| Formula | Functional | Remark | Effective workfunction Φ_eff [eV] |
|---|---|---|---|
| crystalline Ta3NbC4 on amorphous HfO2 | ML-r2SCAN | a learned potential made the glass; this method failed a lab check | 4.0 |
| a-Al2O3 covered by Cr3Ir, with 2 interfacial O atoms per nm² | ML-r2SCAN | a learned potential made the glass; this method failed a lab check | 4.5 |
| crystalline Nb3Ru on amorphous ZrO2 with 4.5 O/nm² between them | ML-r2SCAN | a learned potential made the glass; this method failed a lab check | 3.9 |
| a-HfSiO4 covered by crystalline Hf3ZrN4 | ML-r2SCAN | a learned potential made the glass; this method failed a lab check | 4.8 |